formula & symmetry & theory & predicted minimum direct band gap [eV] \\
\hline
orthorhombic silver molybdenum tantalum oxide (AgMoTaO$_6$) & Ima2, No. 46 & ML-r2SCAN & 2.33 \\
orthorhombic Ni$_2$CoSb$_2$O$_8$ & Cmce, No. 64 & ML-HSE06 & 2.21 \\